ScMg<sub>8</sub>Na<sub>6</sub> in R-3, No. 148 by ML-DFT (r2SCAN) → avg. Im ε<sub>inter</sub> for λ from 800 to 2500 nm 44.5
Al<sub>6</sub>Sn<sub>3</sub>Pd<sub>7</sub>Pt<sub>9</sub> in P-6m2, No. 187 by ML-DFT (r2SCAN) → imaginary part of the dielectric constant due to interband transitions at 3 eV 11.9
Ce<sub>8</sub>Ge<sub>3</sub>AsTe<sub>4</sub> in R-3m, No. 166 by ML-r2SCAN+rVV10 → maximum plasma frequency 1.34 eV
Ca2GeS4 in P21/m by ML-r2SCAN+rVV10 → gap to the next-higher conduction band 0.36 eV